Estimates, from a fitted model

For each compound: ML-estimated unit-cell parameter c [Å]; ML-estimated bulk modulus [gigapascals]
SiBP3O11 (R-3c, no. 167): 10.82, 57
I4/mmm Sr3Ho2O5Br2: 20.29, 70
P63/mmc ZnAgSb: 8.06, 63
Sr3CeRu2O9 (P63/mmc, no. 194): 13.31, 130
BiAu (P4/mmm, no. 123): 5.53, 70
Fe3Sr4ClO8 (P4/mmm, no. 123): 12.99, 110
P42/m Rb5InP4Se12: 9.60, 16
Mn8Bi4Cu2S (I4/mmm, no. 139): 9.44, 55
MnBi3H4S6N (R3, no. 146): 10.97, 34
AgPF6 (silver(I) hexafluorophosphate) (R-3, no. 148): 11.91, 18
I4/mmm YbRh1.9Ni0.1Si2: 9.99, 180
P-3m1 HfS1.02Se0.98: 6.52, 37
P63/mmc Ba0.43Sr0.57MnO3: 9.17, 120
PtFe2 (P63/mmc, no. 194): 4.391, 170
P-3m1 Cs2PtN2: 7.68, 27
P6/mmm LuMn6Ga0.59Ge5.41: 8.44, 130
Al2MgTe4 (I-4, no. 82): 11.72, 32
H4Rb2Co2O5 (P42/mnm, no. 136): 6.13, 35
GaSe0.85S0.15 (P63/mmc, no. 194): 23.40, 33
BaSbGa4 (P6/mmm, no. 191): 9.25, 45
Mg3P2In (P63/mmc, no. 194): 9.87, 51
SrSn3Rh (I4mm, no. 107): 10.70, 66
Sr2SO (P4/nmm, no. 129): 8.28, 66
P4/mmm Al0.58Ni0.308Pd0.132Au0.98: 8.47, 160
CuBiAsO (P4/nmm, no. 129): 11.54, 68
Cs2Ti15S19 (R-3c, no. 167): 12.14, 69
Ba4SrMn3O12 (R-3m, no. 166): 25.52, 80
NdMg2Ge2 (I4/mmm, no. 139): 9.28, 61
Au4Ga6K (P-6m2, no. 187): 7.35, 80
Gd0.9La0.1Ni0.72Bi1.91 (P4/nmm, no. 129): 9.83, 71
P42/mnm Ti0.96Nb0.04O2: 4.152, 210
P63mc Zn0.71Ni1.29Mo3O8: 10.90, 180